Predictions of a model fitted to DFT for possibly hypothetical materials.

ML-r²SCAN+U run on rhombohedral V2TiGaO6 (R3) finished: Debye temp. = 579 K
ML-r2SCAN meta-GGA run on cubic Mg6V (Fm-3m) finished: Debye temp. = 417 K
ML-r2SCAN meta-GGA run on tetragonal AlZn2SrBa (I-4m2) finished: Debye temp. = 203 K
ML-r²SCAN+rVV10 run on monoclinic Cd3TeSe2 (Cc) finished: Debye temp. = 171 K